Estimates for ideal, clean interfaces

| Formula | Method | Remark | Work of separation [J/m^2] |
|---|---|---|---|
| Fm$\bar{3}$m NaF(100) grown on Pnma BiF$_3$(100) | ML-estimated r²SCAN+rVV10 | - | 0.58 |
| P2$_1$/m ZrTe$_3$(001) grown on P4$_2$/ncm AuI(001) | ML-estimated r²SCAN+rVV10 | this method failed a lab check: work of separation | 0.22 |
| Pt(111) on an Al$_2$O$_3$(100) (β-gallia structure) substrate | ML-estimated r²SCAN+rVV10 | this method failed a lab check: a work of adhesion's change between two substrates | 0.67 |
| P-421m BaTe3(100) on R-3m RbHoO2(10-14) | ML-estimated r²SCAN+rVV10 | - | 0.42 |
| Fd$\bar{3}$m ZnRh$_2$O$_4$(110) grown on Pa$\bar{3}$ PtAs$_2$(110) | ML-estimated r²SCAN+rVV10 | - | 2.49 |
| I4/mcm Mo5Si3(100) on Pn-3m Ag2O(100) | ML-estimated r²SCAN+rVV10 | this method failed a lab check: work of separation | 3.98 |
| P21/c MoO2(010) on Pm-3m Ni3Si(111) | ML-estimated r²SCAN+rVV10 | - | 1.69 |
| R$\bar{3}$m Ti$_5$Al$_2$C$_3$(0001) grown on F$\bar{4}$3m GaAs(111)A | ML-estimated r²SCAN+rVV10 | this method failed a lab check: work of separation | 2.98 |
| Pm$\bar{3}$m SrZrO$_3$(100) grown on I$\bar{4}$2d ZnGeAs$_2$(100) | ML-estimated r²SCAN+rVV10 | - | 1.23 |
| P6$_3$/mmc V$_2$AlC(0001) grown on Cmcm ZrGe$_2$(001) | ML-estimated r²SCAN+rVV10 | - | 3.96 |
| P4/mmm FeNi(001) grown on I4/mcm Mo$_5$Si$_3$(100) | ML-estimated r²SCAN+rVV10 | - | 5.08 |
| I4/mcm Zr$_2$Ni(211) grown on Pm$\bar{3}$m YbHg(110) | ML-estimated r²SCAN+rVV10 | - | 2.39 |
| Pm$\bar{3}$n V$_3$Sn(110) grown on Pm$\bar{3}$m YPt$_3$(111) | ML-estimated r²SCAN+rVV10 | - | 4.67 |
| Im-3m Cr(110) on I4/mmm In(101) | ML-estimated r²SCAN+rVV10 | - | 2.37 |
| Pnma FeB(110) grown on Fm$\bar{3}$m Ag(111) | ML-estimated r²SCAN+rVV10 | - | 2.06 |
| Pnma NiGe(001) grown on R$\bar{3}$m PdCoO$_2$(0001) | ML-estimated r²SCAN+rVV10 | - | 4.16 |
| I$\bar{4}$2d SiO$_2$(110) grown on P4/nmm Ba$_2$OTe(001) | ML-estimated r²SCAN+rVV10 | - | 1.57 |
| Pm$\bar{3}$m TmMg(110) grown on I4/mcm Nb$_5$Si$_3$(100) | ML-estimated r²SCAN+rVV10 | - | 2.94 |
| Pm-3m Fe4N(100) on Immm V3B4(001) | ML-estimated r²SCAN+rVV10 | - | 5.38 |
| Pm$\bar{3}$m TbZn(100) grown on P$\bar{6}$2m TaN(10$\bar{1}$1) | ML-estimated r²SCAN+rVV10 | - | 3.27 |
| P6/mmm TiB2(10-11) on I4/mmm La2BiO2(103) | ML-estimated r²SCAN+rVV10 | - | 1.52 |
| P-4m2 Si3Ge(210) [diamond structure (310)] on P63/mmc SrAgP(10-12) | ML-estimated r²SCAN+rVV10 | - | 1.6 |
| Pd(111) on TiAl-ended Ti3AlC(001) (antiperovskite structure) | ML-estimated r²SCAN+rVV10 | this method has passed no lab check, and failed one on pairs that react | 4.46 |
| Fm-3m DyH2(110) on P4/mbm Hf3Si2(100) | ML-estimated r²SCAN+rVV10 | - | 2.24 |
| Pm$\bar{3}$m MgAg(100) grown on I4/mcm RbN$_3$(001) | ML-estimated r²SCAN+rVV10 | this method failed a lab check: work of separation | 0.61 |
| P$\bar{3}$1c Ti$_3$O(0001) grown on Cmcm BaPd(010) | ML-estimated r²SCAN+rVV10 | - | 2.11 |
| C2/m Pt$_3$Si(110) grown on P6/mmm BaAg$_5$(11$\bar{2}$1) | ML-estimated r²SCAN+rVV10 | - | 2.44 |
| P63/mmc Ti2InN(0001) on Pn-3m Cu2O(111) | ML-estimated r²SCAN+rVV10 | this method failed a lab check: work of separation | 4.82 |
| Immm Nb3B4(001) on Pnma PbCl2(001) | ML-estimated r²SCAN+rVV10 | this method failed a lab check: work of separation | 1.5 |
| Pnma CaTiO$_3$(100) grown on Fm$\bar{3}$m LaN(100) | ML-estimated r²SCAN+rVV10 | - | 1.01 |
| P$\bar{6}$m2 MoP(0001) grown on Fm$\bar{3}$m LiI(110) | ML-estimated r²SCAN+rVV10 | this method failed a lab check: work of separation | 0.99 |
| R$\bar{3}$m BaTiF$_6$(10$\bar{1}$0) grown on P$\bar{4}$2$_1$m AgYTe$_2$(001) | ML-estimated r²SCAN+rVV10 | - | 0.62 |